Estimates, from a fitted model

# ML-estimated bulk modulus [GPa]; ML-estimated highest Raman-active frequency [cm⁻¹]
HfRu4P12: 185, 508
NaLa(SiO3)2 (C2/c): 88, 1050
BaTi(GeO3)3: 101, 940
Mo0.3Nb0.7: 199, 260
Sm3P2F19: 37.5, 878
Sn2P1.6As2.4H2O15: 51, 1919
Ca3S2(GeO4)3 (Ia-3d, No. 230): 85, 1026
InP5S14: 14.1, 631
H6EuB3O9: 57, 2760
Se2Yb2O7: 80, 818
Ti6MnSiC4: 181, 667
Tb7FeO12: 157, 651
MnPSe0.04S2.96 (P-31m, No. 162): 33.3, 592
Cd2Sn: 45.9, 109
EuMoO4: 89, 807
EuN2O2Ti2: 182, 744